- Sn(100) on YF3(010) (β-YF3 structure): ML-r2SCAN+rVV10 with HSE06 band edges Ec − EF at the interface 3.7 eV
- ClOF3 [P212121]: ML-r2SCAN and r2SCAN+rVV10 electronic dielectric constant 2.5
- HgCd3Te4 [I-42m], substitutional iron impurity at the cadmium site (Fe_Cd): ML-r2SCAN+rVV10 with HSE06 band edges (remark: further charges may be stable) (1+/0) defect level above the top of the valence band 0.3 eV
- In0.1875Al0.6875Ga0.125N–InxGa1−xN (x = 0.3125) heterointerface, strained to Cd0.25Zn0.75O (0001): ML-HSE06 with spin–orbit coupling (remark: this method failed a lab check) band offset CBM(In0.3125Ga0.6875N) − CBM(In0.1875Al0.6875Ga0.125N) -1.0 eV
- KPaAu2Cl16 [C2/m], for T = 300 K: ML-r2SCAN+rVV10 κ_lat without phonon-isotope scattering 0.4 W m⁻¹ K⁻¹
- HfRuSb8F24 [C2]: ML-HSE06+D3 formation energy -2.4 eV per atom
- BaLa2MnSe5 (211) [I4/mcm], from the bulk band edges: ML-r2SCAN E_vac − E_VBM 5.1 eV
- CaMg2N2 [P-3m1], (01-11) surface: ML-RPBE oxygen adsorption energy calculated with the RPBE functional 0.6 eV